Estimates, from a fitted model

Columns: ML-estimated lattice constant a [Å]; ML-estimated enthalpy of formation from the elements [eV/atom]; ML-estimated thermal conductivity [W/mK]
CaTiSb (No. 216), 4.417, -0.73, 3.09
Sr₂Re₇Si₈ (No. 84), 7.99, -0.36, 8.0
Gd₂CdS₄ (No. 220), 11.16, -1.88, 2.30
ScFe₆Si₄ (No. 166), 5.697, -0.46, 7.3
AgPtF6 (R-3), 5.504, -1.36, 1.85
LaZn2InO5 (P63/mmc), 3.745, -2.36, 5.4
La₃MnSb₅ (No. 193), 9.44, -1.03, 6.4
SeO₄ (No. 216), 6.84, -0.14, 3.66